At the ML-DFT (r2SCAN) level, the (103) surface of BaNi₂Si₂ (barium nickel silicide) in I4/mmm shows a scalar surface stress ½ Tr f (positive if tensile) of 0.3 N/m.

At the ML-DFT (r2SCAN) level, the Fe-Mg-Zn-Ga compound Fe₄MgZn₂Ga in R3̄m shows a transverse speed of sound of 2.6 km s⁻¹.